Estimates, from a fitted model

# ML-estimated atomic volume [Å³]; ML-estimated rigidity modulus [GPa]
CaTb2Co2O7 11.19 83
Ti0.94Ba0.06Se3 22.1 21.2
Sr3BO5 (Pbam, No. 55) 14.35 38.8
Pr2Fe21B6 11.61 75
K2Ni2PHO6 12.87 30.6
Co2TiS4 15.78 48.9
potassium hexafluorostannate(IV) (P42/mnm, No. 136) 15.61 13.3
IrBe2 9.90 125
CeSi2Mo2N 15.54 97
Pd3Br2O2 (Pnma) 19.13 16.5
CsBaB3O6 15.14 15.0
Na3PF8 12.67 13.2
K2GaNiF7 13.73 33.9
BaWO3 (P21/m) 13.67 84
SrKAl2Be2O6F 11.62 57
Ba2Co2CuFeO6 14.20 41.0